Machine-learning estimates for materials that may not exist (not first-principles results).

We ran ML-r2SCAN+SOC on Ba₂Se₃ (barium selenide) (Cmc2₁, #36) and found that its SOC-induced spin-splitting parameter α (conduction band) is 0.111 eV Å.
When C₄₀H₂₆Li₂O₈ (C2/c, #15) is calculated with ML-r2SCAN+SOC, the SOC-induced spin-splitting parameter α (conduction band) is 0.000 eV Å.
We ran ML-r2SCAN+SOC on LaPaO₄ (lanthanum protactinium oxide) (P4/mmm, #123) and found that its SOC-induced spin-splitting parameter α (conduction band) is 0.000 eV Å.
When Tl2InGaSe2S2 (C2) is calculated with ML-r2SCAN+SOC, the SOC-induced spin-splitting parameter α (conduction band) is 0.345 eV Å.
We ran ML-r2SCAN+SOC on Pt₃AgInZn₂S₁₀ (Pmn2₁, #31) and found that its SOC-induced spin-splitting parameter α (conduction band) is 0.100 eV Å.
When Sn₂BaS₃F₁₂ (P-3m1, #164) is calculated with ML-r2SCAN+SOC, the SOC-induced spin-splitting parameter α (conduction band) is 0.000 eV Å.
When Bi₂Te₃ (bismuth telluride) (P2₁/m, #11) is calculated with ML-r2SCAN+SOC, the SOC-induced spin-splitting parameter α (conduction band) is 0.000 eV Å.
We ran ML-r2SCAN+SOC on Cs₃Rb₂Rh₅F₂₀ (cesium rubidium rhodium fluoride) (Cmmm, #65) and found that its SOC-induced spin-splitting parameter α (conduction band) is 0.000 eV Å.
We ran ML-r2SCAN+SOC on K2TeS4 (C2/m) and found that its SOC-induced spin-splitting parameter α (conduction band) is 0.000 eV Å.
We ran ML-r2SCAN+SOC on Rb4KReO6 (C2/m) and found that its SOC-induced spin-splitting parameter α (conduction band) is 0.000 eV Å.
We ran ML-r2SCAN+SOC on Cs4K4LiLuAl2Cl18 (Fm-3m) and found that its SOC-induced spin-splitting parameter α (conduction band) is 0.000 eV Å.
When Li₂Si₂O₅·10H₂O (Cc, #9) is calculated with ML-r2SCAN+SOC, the SOC-induced spin-splitting parameter α (conduction band) is 0.018 eV Å.
We ran ML-r2SCAN+SOC on TaAsNCl₇ (P2₁/c, #14) and found that its SOC-induced spin-splitting parameter α (conduction band) is 0.000 eV Å.
We ran ML-r2SCAN+SOC on ZnPbO₂ (zinc lead oxide) (P2₁/c, #14) and found that its SOC-induced spin-splitting parameter α (conduction band) is 0.000 eV Å.
When NaRb₅O₂Te (Cm, #8) is calculated with ML-r2SCAN+SOC, the SOC-induced spin-splitting parameter α (conduction band) is 0.083 eV Å.
We ran ML-r2SCAN+SOC on Ba2PdTiO6 (Fm-3m) and found that its SOC-induced spin-splitting parameter α (conduction band) is 0.000 eV Å.
We ran ML-r2SCAN+SOC on Pb₃SnSe₄ (lead tin selenide) (P4/mmm, #123) and found that its SOC-induced spin-splitting parameter α (conduction band) is 0.000 eV Å.
We ran ML-r2SCAN+SOC on Li₃La₃TiSe₈ (lithium lanthanum titanium selenide) (R-3m, #166) and found that its SOC-induced spin-splitting parameter α (conduction band) is 0.000 eV Å.
When ZnFe₂S₄ (zinc iron sulfide) (I-4, #82) is calculated with ML-r2SCAN+SOC, the SOC-induced spin-splitting parameter α (conduction band) is 0.067 eV Å.
We ran ML-r2SCAN+SOC on BaAgScSe₃ (barium silver scandium selenide) (Pnma, #62) and found that its SOC-induced spin-splitting parameter α (conduction band) is 0.000 eV Å.
We ran ML-r2SCAN+SOC on GdDyAgSI5 (Pna21) and found that its SOC-induced spin-splitting parameter α (conduction band) is 0.103 eV Å.
When NaBaSbS3 (P21/c) is calculated with ML-r2SCAN+SOC, the SOC-induced spin-splitting parameter α (conduction band) is 0.000 eV Å.
We ran ML-r2SCAN+SOC on Li₂AgI₃ (lithium silver iodide) (Cmc2₁, #36) and found that its SOC-induced spin-splitting parameter α (conduction band) is 0.086 eV Å.
When CNCl₃BrSbF₆ (P-1, #2) is calculated with ML-r2SCAN+SOC, the SOC-induced spin-splitting parameter α (conduction band) is 0.000 eV Å.
When Sr3Sb2Te2O4 (R-3m) is calculated with ML-r2SCAN+SOC, the SOC-induced spin-splitting parameter α (conduction band) is 0.000 eV Å.
We ran ML-r2SCAN+SOC on FrCuNb₃Br₉ (francium copper niobium bromide) (P-1, #2) and found that its SOC-induced spin-splitting parameter α (conduction band) is 0.000 eV Å.
When ScY₂PO₇ (Imma, #74) is calculated with ML-r2SCAN+SOC, the SOC-induced spin-splitting parameter α (conduction band) is 0.000 eV Å.
We ran ML-r2SCAN+SOC on LuCuI₃Br (P1, #1) and found that its SOC-induced spin-splitting parameter α (conduction band) is 0.156 eV Å.
We ran ML-r2SCAN+SOC on CdMgTeS (P3m1, #156) and found that its SOC-induced spin-splitting parameter α (conduction band) is 0.232 eV Å.
When In₃Ga₂Au₅Se₁₅ (indium gallium gold selenide) (I-4m2, #119) is calculated with ML-r2SCAN+SOC, the SOC-induced spin-splitting parameter α (conduction band) is 0.133 eV Å.
When KAgZrO₃ (potassium silver zirconium oxide) (Cmcm, #63) is calculated with ML-r2SCAN+SOC, the SOC-induced spin-splitting parameter α (conduction band) is 0.000 eV Å.
We ran ML-r2SCAN+SOC on SnBF₅ (Pm-3m, #221) and found that its SOC-induced spin-splitting parameter α (conduction band) is 0.000 eV Å.